Estimates from a network trained on simulations for materials that may not exist.

amorphous AlSiYON (21.9 at.% Al, 16 at.% Si, 7.8 at.% Y, 9.8 at.% O and 44.5 at.% N); ML-r2SCAN with HSE06's shift (remark: a learned potential made the glass; this method failed a lab check); predicted Tauc optical gap: 4.1 eV
HfO2/crystalline YZrN2 interface, interfacial oxygen 2 nm⁻²; ML-r²SCAN (remark: a learned potential made the glass); ideal work of separation with unrelaxed surfaces: 3.9 J/m^2